Machine-learning estimates, not calculations

Task: estimate the ML-r2SCAN+rVV10 result for delafossite PtCoO2(01-12) deposited on CrB-type TaB(001).
Answer: work of separation 3.55 J/m²

Q: What does ML-r2SCAN+rVV10 give for Ba(110) on ZnWO4(010) (wolframite structure) (remark: this method failed a lab check: a work of adhesion's change between two substrates)?
A: The work of separation is 1.45 J/m².

Task: estimate the ML-r2SCAN+rVV10 result for hexagonal NiSb(10-11) deposited on rhombohedral CuAlO2(01-12) (remark: this method failed a lab check: work of separation).
Answer: work of separation 1.23 J/m²

Q: What does ML-r2SCAN+rVV10 give for Ce(111) on top of Li-ended γ-LiAlO2-type LiAlO2(101) (remark: this method failed a lab check: a work of adhesion's change between two substrates)?
A: The work of separation is 1.14 J/m².

Task: estimate the ML-r2SCAN+rVV10 result for monoclinic Nb6C5(11-1) deposited on β-TeO3(01-12) (remark: this method failed a lab check: work of separation).
Answer: work of separation 5.68 J/m²

Q: What does ML-r2SCAN+rVV10 give for B2 HoHg(110) deposited on TiO2(101) [I41/amd] (remark: this method failed a lab check: work of separation)?
A: The work of separation is 2.28 J/m².

Q: What does ML-r2SCAN+rVV10 give for MgCu2-type YNi2(100) deposited on cubic Laves phase LuIr2(100)?
A: The work of separation is 5.22 J/m².

Q: What does ML-r2SCAN+rVV10 give for TiSi2(001) [Cmcm] deposited on tetragonal SrAu2O4(112) (remark: this method failed a lab check: work of separation)?
A: The work of separation is 3.41 J/m².

Task: estimate the ML-r2SCAN+rVV10 result for Nb(110) on top of wolframite-type InTaO4(010) (remark: this method failed a lab check: a work of adhesion's change between two substrates).
Answer: work of separation 2.71 J/m²

Task: estimate the ML-r2SCAN+rVV10 result for tetragonal Ba2Nb5O9(001) deposited on orthorhombic Zr3AlN(021).
Answer: work of separation 2.5 J/m²

Task: estimate the ML-r2SCAN+rVV10 result for cubic Rb2PtCl6(111) deposited on cubic Tl2PtCl6(111).
Answer: work of separation 0.35 J/m²

Task: estimate the ML-r2SCAN+rVV10 result for D8m W5Si3(100) deposited on tetragonal Ta2Se(001).
Answer: work of separation 1.3 J/m²

Task: estimate the ML-r2SCAN+rVV10 result for Nb(110) on top of Zr-ended aluminium diboride-type ZrB2(0001) (remark: this method has passed no lab check, and failed one on pairs that react).
Answer: work of separation 4.31 J/m²

Task: estimate the ML-r2SCAN+rVV10 result for P-3m1 Ag2F(01-11) on R-3m LiPb(10-11).
Answer: work of separation 2.27 J/m²

Task: estimate the ML-r2SCAN+rVV10 result for Ba(110) on top of Si3N4(0001) (β-silicon nitride type) (remark: this method failed its lab check).
Answer: work of separation 2.11 J/m²

Q: What does ML-r2SCAN+rVV10 give for cubic antiperovskite Sr3BiN(100) deposited on SiO2(001) [P41212]?
A: The work of separation is 3.1 J/m².